Learned estimates of DFT results for known or invented materials (not simulated directly).

ML-r2SCAN+D3 run on non-crystalline Ge31Ga19S29Te21 (remark: a learned potential made the glass) finished: formation energy = -0.23 eV/atom
an ML model of the study of adsorption in HSE06+D4 (starting from r2SCAN's structures) run on NbAg3 in P4/mmm, (001) slab finished: adsorption energy of OH by HSE06+D4 = 0.41 eV
ML-DFT (r2SCAN) run on Zr2Sb2O7 in C2/c finished: static dielectric constant = 24.6
ML-vdW-DF-cx run on Sr2Se3O3 in P21/m finished: formation energy = -1.73 eV per atom
ML-DFT (r2SCAN) run on Ti2Nb4PtAl in Pmmm, (121) slab finished: work function = 4.18 eV
ML-r2SCAN+rVV10 with HSE06 band edges run on KTbSe2 in R-3m, K vacancy (V_K) (remark: further charges may be stable; 4f levels left out) finished: transition level above valence band (0/-1) = 0.16 eV
ML-DFT (r2SCAN) run on Mg4RhCo in P4/mcc finished: formation energy = -0.15 eV per atom
ML-r2SCAN+U run on CuIr2V3O12 in P-1 finished: shear modulus = 39.3 GPa
ML-r2SCAN with HSE06 band edges run on cadmium metatantalate in P42/mnm, Ta vacancy (V_Ta), in the growth that favours it most (remark: further charges may be stable) finished: formation energy with Fermi level in mid gap = 4.93 eV
ML-HSE06 + SOC run on Al0.875Ga0.125N/In0.3125Al0.6875N on GaN(0001) (remark: this method failed a lab check) finished: electron barrier from the first layer into the second = -1.33 eV
ML-hybrid DFT (HSE06) run on NiC4N2S4O8F12 in P21/c, (100) slab, from the bulk band edges finished: ionization potential = 9.01 eV
ML-r2SCAN+rVV10 with HSE06 band edges run on Zn (0001) on top of zircon-structured HfSiO4 (100) finished: electron barrier = 2.09 eV